Surrogate-model predictions

monoclinic HfO2 in P21/c, 1NN complex of a single I atom replacing O with Y on the Hf sublattice by ML-predicted HSE06 => association energy for I_O(+5) + Y_Hf(-1) → I_O–Y_Hf(+4) 1.55 eV